Estimated by a model fitted to DFT

crystal & method & remark & work of separation [J/m²] \\
\hline
I23 Bi12SiO20(100) on Fm-3m Rb2TeCl6(100) & estimated r²SCAN+rVV10 & - & 0.33 \\
film of cubic LiGa(111) on tetragonal BiOF(001) & estimated r²SCAN+rVV10 & this method failed a lab check: work of separation & 0.86 \\
film of rhombohedral Sb(0001) on orthorhombic Ir$_3$Si$_4$(100) & estimated r²SCAN+rVV10 & - & 1.06 \\
film of rhombohedral Bi$_3$Se$_4$(0001) on cubic Ag(110) & estimated r²SCAN+rVV10 & - & 0.78 \\
film of cubic Ni(110) on cubic NbN(100) & estimated r²SCAN+rVV10 & - & 2.62 \\
film of cubic NdZn(111) on tetragonal CoGa$_3$(001) & estimated r²SCAN+rVV10 & - & 2.75 \\
F-43m GaAs(100) on R-3m NaInSe2(10-14) & estimated r²SCAN+rVV10 & - & 0.72 \\
Pnma PtGe(011) on P63/mmc WB2(0001) & estimated r²SCAN+rVV10 & - & 3.6 \\
film of cubic SiC$_2$N$_4$(100) on orthorhombic P(010) & estimated r²SCAN+rVV10 & - & 0.25 \\
film of trigonal Ta$_2$C(10$\bar{1}$0) on hexagonal WC(10$\bar{1}$0) & estimated r²SCAN+rVV10 & - & 5.92 \\
film of cubic Pt(100) on cubic ZrIr$_3$(110) & estimated r²SCAN+rVV10 & - & 5.22 \\
film of cubic CoSi$_2$(110) on orthorhombic Ca$_3$SiO(100) & estimated r²SCAN+rVV10 & this method failed a lab check: work of separation & 1.61 \\